Values estimated by a neural network for materials that may not exist

Within ML-r2SCAN+rVV10 with HSE06 band edges, monolayer BiOI on Re(0001) (remark: this method failed a lab check) is found to have an n-SBH of -0.63 eV. Within ML-r2SCAN+rVV10 with HSE06 band edges, the Sb(01-12)/monolayer WSSe (Se side down) junction (remark: this method failed a lab check) is found to have an n-SBH of 0.94 eV. Within ML-r2SCAN+rVV10 with HSE06 band edges, the Co(10-10)/monolayer MoS₂ junction (remark: this method failed a lab check) is found to have an n-SBH of 0.68 eV. the Ru(10-10)/monolayer PtSe₂ junction was studied in ML-r2SCAN+rVV10 with HSE06 band edges (remark: this method failed a lab check), where its n-SBH equals 1.32 eV. monolayer WS2 on Zr(10-10) was studied in ML-r2SCAN+rVV10 with HSE06 band edges (remark: this method failed a lab check), where its n-SBH equals 0.75 eV. monolayer WSi2N4 on TiSe2 was studied in ML-r2SCAN+rVV10 with HSE06 band edges (remark: this method failed a lab check), where its n-SBH equals 2.32 eV. Within ML-r2SCAN+rVV10 with HSE06 band edges, the AuAl₂(111)/monolayer BiOI junction (remark: this method failed a lab check) is found to have an n-SBH of -0.55 eV. Within ML-r2SCAN+rVV10 with HSE06 band edges, the Ti₂CCl₂/monolayer WSi₂N₄ junction (remark: this method failed a lab check) is found to have an n-SBH of 2.00 eV. the ZrSiS/monolayer ZrS₃ junction was studied in ML-r2SCAN+rVV10 with HSE06 band edges (remark: this method failed a lab check), where its n-SBH equals 0.24 eV. Within ML-r2SCAN+rVV10 with HSE06 band edges, the CoSi₂(110)/monolayer WS₂ junction (remark: this method failed a lab check) is found to have an n-SBH of 0.79 eV. monolayer phosphorene on V(110) was studied in ML-r2SCAN+rVV10 with HSE06 band edges (remark: this method failed a lab check), where its n-SBH equals 0.71 eV. the Al(111)/monolayer PtS₂ junction was studied in ML-r2SCAN+rVV10 with HSE06 band edges (remark: this method failed a lab check), where its n-SBH equals 0.97 eV. Within ML-r2SCAN+rVV10 with HSE06 band edges, the Sc(0001)/monolayer WSe₂ junction (remark: this method failed a lab check) is found to have an n-SBH of 0.69 eV. the NiTe₂/monolayer PtSe₂ junction was studied in ML-r2SCAN+rVV10 with HSE06 band edges (remark: this method failed a lab check), where its n-SBH equals 0.68 eV. the NbS₂/monolayer MoSe₂ junction was studied in ML-r2SCAN+rVV10 with HSE06 band edges (remark: this method failed a lab check), where its n-SBH equals 1.76 eV. Within ML-r2SCAN+rVV10 with HSE06 band edges, monolayer α-In2Se3 (octahedral In down) on Sn(100) (remark: this method failed a lab check) is found to have an n-SBH of -0.46 eV. Within ML-r2SCAN+rVV10 with HSE06 band edges, the CoSi₂(110)/monolayer ZrNCl junction (remark: this method failed a lab check) is found to have an n-SBH of 0.34 eV. the Tl(0001)/monolayer Bi₂Se₃ junction was studied in ML-r2SCAN+rVV10 with HSE06 band edges (remark: this method failed a lab check), where its n-SBH equals -0.89 eV. Within ML-r2SCAN+rVV10 with HSE06 band edges, monolayer GeS on VSe2 (remark: this method failed a lab check) is found to have an n-SBH of 1.90 eV. Within ML-r2SCAN+rVV10 with HSE06 band edges, the As(0001)/monolayer MoSSe (Se side down) junction (remark: this method failed a lab check) is found to have an n-SBH of 0.66 eV. the NiSi₂(111)/monolayer SnSe junction was studied in ML-r2SCAN+rVV10 with HSE06 band edges (remark: this method failed a lab check), where its n-SBH equals 0.82 eV. Within ML-r2SCAN+rVV10 with HSE06 band edges, the NiTe₂/monolayer Bi₂Te₃ junction (remark: this method failed a lab check) is found to have an n-SBH of -0.44 eV. the Fe(110)/monolayer GaSe junction was studied in ML-r2SCAN+rVV10 with HSE06 band edges (remark: this method failed a lab check), where its n-SBH equals 0.85 eV. monolayer WSi2N4 on ZrTe2 was studied in ML-r2SCAN+rVV10 with HSE06 band edges (remark: this method failed a lab check), where its n-SBH equals 2.01 eV.